Properties predicted by machine learning (not calculations).

When SrHf0.5Ti0.5O3/PbHfO3 on PbTiO3(001) is calculated with an ML model of a dielectric-dependent hybrid with spin–orbit coupling (remark: this method failed a lab check), the band offset CBM(PbHfO₃) − CBM(SrHf₀.₅Ti₀.₅O₃) is -0.41 eV. When RbNaHgF6 in P312 is calculated with ML-r2SCAN, the heat of formation is -1.96 eV atom⁻¹.